ML estimates (not first-principles results).

Ni2RhFe in Pmn21, Rh and Fe on each other's sites, charge: 0
functional: ML-r2SCAN
energy to exchange two nearby atoms: 0.07 eV

Ti5Te4 in I4/m, Ti–Te antisite pair, charge: 0
functional: ML-r2SCAN
energy to exchange two nearby atoms: 4.04 eV

NaZnInF4 in P21/m, Zn–In antisite pair, charge: 0
functional: ML-r2SCAN
energy to exchange two nearby atoms: 1.26 eV

Ca3AlSb3 in Cmce, Al–Ca antisite pair, charge: 0
functional: ML-r²SCAN+rVV10
energy to exchange two nearby atoms: 2.51 eV

Heusler Ni2MnAl, Al–Mn antisite pair, charge: 0
functional: ML-r2SCAN
energy to exchange two nearby atoms: 0.37 eV

SrBiCuS3 in Pnma, Cu–Bi antisite pair, charge: 0
functional: ML-r²SCAN+rVV10
energy to exchange two nearby atoms: 1.77 eV

Zr3V8Si4Ru15 in P4/mmm, Ru and V on each other's sites, charge: 0
functional: ML-r2SCAN
energy to exchange two nearby atoms: 0.46 eV

AlW4Se8 in F-43m, Al and W on each other's sites, charge: 0
functional: ML-r2SCAN
energy to exchange two nearby atoms: 2.84 eV

orthorhombic Sc2W3O12, W–Sc antisite pair, charge: 0
functional: ML-r2SCAN
energy to exchange two nearby atoms: 4.67 eV

Ba2IrH5 in I4mm, Ba–H antisite pair, charge: 0
functional: ML-r2SCAN
energy to exchange two nearby atoms: 4.42 eV

Ba2MgTeO6 in Fm-3m, Ba and Mg on each other's sites, charge: 0
functional: ML-r2SCAN
energy to exchange two nearby atoms: 5.77 eV

Ga4SiS4 in Pa-3, Si–Ga antisite pair, charge: 0
functional: ML-r2SCAN
energy to exchange two nearby atoms: 1.21 eV

ErW3 in Fm-3m, Er–W antisite pair, charge: 0
functional: ML-r2SCAN
energy to exchange two nearby atoms: 1.42 eV

Y4MgO6 in Cmcm, Y–Mg antisite pair, charge: 0
functional: ML-r2SCAN
energy to exchange two nearby atoms: 1.06 eV

Zr2Ag in I4/mmm, Ag and Zr on each other's sites, charge: 0
functional: ML-r2SCAN
energy to exchange two nearby atoms: 1.82 eV

CrFe2Pt9 in P4/mmm, Fe–Pt antisite pair, charge: 0
functional: ML-r2SCAN
energy to exchange two nearby atoms: 0.24 eV